Throughout this document, values are a machine-learned model's estimates of what the named functional would produce, not calculations or measurements. Some random noise has been added.

For substitutional Ca on the Si site and an extra Pt atom between lattice sites in adjacent positions in the silicon lattice, the binding energy (drop in energy from two distant neutral defects to one neutral pair) at the surrogate HSE06 level of theory is 2.86 eV.
For the segregation energy (dopant energy at the best interface site minus that inside the semiconductor) of the Na_i defect located at the SiGe(001)/Sc3Si5 boundary (remark: an idealized interface), surrogate r2SCAN yields about -1.4 eV.
For the Ru(0001)/O-ended PdCoO2(0001) (delafossite structure) junction incorporating a sheet density of 1.3e15 S atoms per cm² (remark: not checked against measurements), the work of separation (relaxed, with the impurity staying on whichever surface gives the lower energy) expected from surrogate r2SCAN is 0.66 J/m².
Surrogate r2SCAN | Ru on Ge(110) with a substitutional Be atom at the interface (remark: an idealized interface) | segregation energy per atom (most stable interface position minus a position inside the semiconductor) | -1.23 eV
